A fitted model's guesses for known or invented materials (not calculations).

Compound; Space group; Functional; Elastic modulus c66 [GPa]
In3Zn8Al2Ba8; P4mm; ML-r²SCAN; 19